Machine-learning estimates, not calculations

formula & case & theory & migration barrier [eV] \\
\hline
zinc-blende GaAs & interstitial Fe diffusion, q=+3 & ML-r2SCAN & 0.97 \\
rhombohedral LaAlO3 & interstitial H diffusion, q=-1 & surrogate r2SCAN & 1.09 \\